Predictions of a model fitted to DFT (not simulated directly):

compound; symmetry; theory; result
Au2CuSn; P4/mmm; ML-r²SCAN; formation energy E_f calculated with spin–orbit coupling (SOC) 0.04 eV/atom
AgTbSe2; R-3m, no. 166; ML-r2SCAN+rVV10; elastic tensor component C12 44 GPa